Formula	Theory	Remark	Work of separation [J/m²]
Tl (0001)/FeB-type HfSi (111)	ML-r2SCAN+rVV10	this method failed a lab check	1.3
Co (0001)/molybdenum disilicide-type MoSi<sub>2</sub> (101)	ML-r2SCAN+rVV10	this method failed a lab check	4.1
CuAu(101) on Nb2C(0001) (anti-CdI2 structure)	ML-r2SCAN+rVV10	this method failed a lab check	4.0
Mo (110)/wurtzite-type GaN (10−10)	ML-r2SCAN+rVV10	this method failed a lab check	3.0
Be (0001)/molybdenum disilicide-type WSi<sub>2</sub> (001)	ML-r2SCAN+rVV10	this method failed a lab check	2.8
Ga (010)/orthorhombic perovskite-type NaTaO<sub>3</sub> (010)	ML-r2SCAN+rVV10	this method failed a lab check	0.6
Pd(001) on TaN-ended TaN(10−11) (tungsten carbide structure)	ML-r2SCAN+rVV10	this method failed a lab check	3.9
Pt (111)/Si-terminated A15-type Mo<sub>3</sub>Si (110)	ML-r2SCAN+rVV10	this method failed a lab check	4.3
Pb (111)/lithium niobate-type LiTaO<sub>3</sub> (11−20)	ML-r2SCAN+rVV10	this method failed a lab check	0.4
Ir (111)/C40-type TaSi<sub>2</sub> (0001)	ML-r2SCAN+rVV10	this method failed a lab check	5.6
In(101) on Ca-ended CaSnO3(010) (orthorhombic perovskite structure)	ML-r2SCAN+rVV10	this method failed a lab check	0.7
Al<sub>3</sub>Sc (111)/TiSi-terminated Mn5Si3-type Ti<sub>5</sub>Si<sub>3</sub> (0001)	ML-r2SCAN+rVV10	this method failed a lab check	2.6
Li (110)/rock salt-type LiF (001)	ML-r2SCAN+rVV10	this method failed a lab check	0.2
Sb (0001)/rhombohedral perovskite-type LaAlO<sub>3</sub> (10−10)	ML-r2SCAN+rVV10	this method failed a lab check	0.3
Ca (111)/δ-MoN-type MoN (10−10)	ML-r2SCAN+rVV10	this method failed a lab check	2.2
W (110)/Mo-terminated tungsten carbide-type MoC (0001)	ML-r2SCAN+rVV10	this method failed a lab check	5.8
Sn (100)/Si<sub>3</sub>N<sub>4</sub> (0001) (β-silicon nitride type)	ML-r2SCAN+rVV10	this method failed a lab check	0.8
CuAu(101) on Sr-ended SrHfO3(010) (orthorhombic perovskite structure)	ML-r2SCAN+rVV10	this method failed a lab check	0.9
Co (0001)/B-type pentoxide-type Ta<sub>2</sub>O<sub>5</sub> (111)	ML-r2SCAN+rVV10	this method failed a lab check	1.3
Sb (0001)/rhombohedral perovskite-type LaAlO<sub>3</sub> (10−14)	ML-r2SCAN+rVV10	this method failed a lab check	0.4
RuAl(110) on YF3(111) (β-YF3 structure)	ML-r2SCAN+rVV10	this method failed a lab check	0.7
Al<sub>3</sub>Sc (111)/ZrO2-terminated cubic perovskite-type BaZrO<sub>3</sub> (001)	ML-r2SCAN+rVV10	this method failed a lab check	1.1
Bi (0001)/BaO-terminated cubic perovskite-type BaZrO<sub>3</sub> (001)	ML-r2SCAN+rVV10	this method failed a lab check	0.3
W(110) on ZnO(11−20) (wurtzite structure)	ML-r2SCAN+rVV10	this method failed a lab check	2.4